Surrogate-model predictions for known or invented materials:

Task: estimate the ML-r²SCAN+rVV10 result for the orthorhombic CuTe(001)/monoclinic Sb2AsS2(20-1) interface (remark: this method failed a lab check).
Answer: work of separation (WoS) 0.3 J/m2